Neither calculated nor measured, every value below is a machine-learned model's estimate of what the named method would find. Some random noise has been added.

Estimated segregation energy for BaGe on Si(111) with an extra zirconium atom between lattice sites at the interface (remark: an idealized interface) (ML-predicted r²SCAN): -0.4 eV.
The value we adopt for the ML-predicted r²SCAN best-site segregation energy (interface minus semiconductor interior) of the Zr_i defect where Cu meets Si(111) (remark: an idealized interface) is about -0.5 eV.
Property: energy of segregation (dopant at the optimal interface site minus dopant in the semiconductor); system: an interface between Hf5Ge3 (Mn5Si3 type) and Si(111) containing substitutional germanium (remark: an idealized interface); ML-predicted r²SCAN value: 0.13 eV.
For reference, the ML-predicted r²SCAN bulk-to-interface segregation energy for phosphorus at a site normally held by Si at the plane of contact between NbSi2 and SiGe(100) (remark: an idealized interface) is -1.0 eV.
This section concerns the fluorine interstitial at the junction of IrGe and Si(111) (remark: an idealized interface), whose segregation energy (final minus initial energy as the dopant leaves the semiconductor interior for the best interface site) in ML-predicted r²SCAN is about -1.6 eV.
For zinc substituting for Si sitting between the a-Sc2O3 film and the Si3Ge(001) surface (remark: an idealized interface; a learned potential made the glass), the solute segregation energy (energy with the dopant at its preferred interface site less that with it in the semiconductor) at the ML-predicted r²SCAN level of theory is about -0.8 eV.
The interface segregation energy (lowest-energy interface site minus semiconductor bulk site) for carbon on the Si sublattice at the interface of Si(100) with an overlayer of Hf5Ge3 (Mn5Si3 type) (remark: an idealized interface), according to ML-predicted r²SCAN, is -1.1 eV.
Evaluating the bulk-to-interface transfer energy (dopant energy at the best interface site minus that in the semiconductor) for one fluorine atom in an interstitial position at the Si(110) face beneath a layer of Ir (remark: an idealized interface) with ML-predicted r²SCAN gives about -1.9 eV.
For substitutional tellurium at the Ir/Si(110) interface (remark: an idealized interface), the energy of segregation (dopant at the optimal interface site minus dopant in the semiconductor) expected from ML-predicted r²SCAN is -0.94 eV.
[ML-predicted r²SCAN] The interface segregation energy (referenced to the dopant inside the semiconductor, negative if the best interface site attracts it) for the carbon interstitial at the junction of a-B0.9Hf0.1O1.55 and Si(100) (remark: an idealized interface; a learned potential made the glass) is about -1.39 eV.
According to ML-predicted r²SCAN, the segregation energy (energy change on moving the dopant from inside the semiconductor to its most stable interface site) for arsenic at a site normally held by Si at the junction of TiAl and Si(110) (remark: an idealized interface) equals -0.6 eV.
Using ML-predicted r²SCAN, we find that the segregation energy (best interface site versus semiconductor bulk, negative values favour pile-up) for carbon on a host lattice site at the interface that Si(111) forms with Lu (hcp) (remark: an idealized interface) is about 0.11 eV.
In ML-predicted r²SCAN, the dopant segregation energy (positive if the dopant prefers the semiconductor interior to every interface site) associated with germanium substituting for Si located at the Si(100)/Sb boundary (remark: an idealized interface) is -0.7 eV.
For the interface segregation energy for an interface between NbSi2 and Ge(110) containing phosphorus on the Ge sublattice (remark: an idealized interface), the ML-predicted r²SCAN value is about -2.0 eV.
The segregation energy (negative when the best interface site is more stable than a site inside the semiconductor) obtained with ML-predicted r²SCAN for an extra hafnium atom between lattice sites at the interface between VRh and Ge(100) (remark: an idealized interface) is -3.4 eV.
